# Properties predicted by machine learning for known or invented materials

At the ML-DFT (r2SCAN) level, Pd3IrB (Imma) shows an ε2^inter(1.25 eV) of 34.0.
At the ML-DFT (r2SCAN) level, La2Ni2Zn (No. 127) shows an ε2^inter(1.25 eV) of 33.5.
At the ML-DFT (r2SCAN) level, Ba3LaY4P8Pt8 (No. 82) shows an ε2^inter(1.25 eV) of 13.4.
According to ML-DFT (r2SCAN), SrCoSi (P-6m2) has an ε2^inter(1.25 eV) of 20.4.
According to ML-DFT (r2SCAN), SrHg2Cd9 (No. 141) has an ε2^inter(1.25 eV) of 52.4.
According to ML-DFT (r2SCAN), Mn8CoPt7 (No. 139) has an ε2^inter(1.25 eV) of 30.2.
At the ML-DFT (r2SCAN) level, Hf4NbMn5 (No. 123) shows an ε2^inter(1.25 eV) of 27.1.
At the ML-DFT (r2SCAN) level, InMg2Fe4Ag (No. 166) shows an ε2^inter(1.25 eV) of 23.3.
According to ML-DFT (r2SCAN), Sc3PtAl3Ge2 (No. 189) has an ε2^inter(1.25 eV) of 18.7.
According to ML-DFT (r2SCAN), Nb4Mn5Ir4 (I4/m) has an ε2^inter(1.25 eV) of 43.1.
According to ML-r2SCAN+rVV10, Sm2PTe2 (No. 166) has an ε2^inter(1.25 eV) of 7.5.
According to ML-DFT (r2SCAN), TiTaNi2 (No. 123) has an ε2^inter(1.25 eV) of 28.0.
According to ML-DFT (r2SCAN), HoPtSn (No. 189) has an ε2^inter(1.25 eV) of 24.6.
According to ML-DFT (r2SCAN), Re2CoSi (No. 123) has an ε2^inter(1.25 eV) of 29.5.
At the ML-DFT (r2SCAN) level, Sc4Al3Ga4Ag2Ir (No. 2) shows an ε2^inter(1.25 eV) of 30.4.
According to ML-DFT (r2SCAN), Zr8Pd3Ag (No. 123) has an ε2^inter(1.25 eV) of 33.1.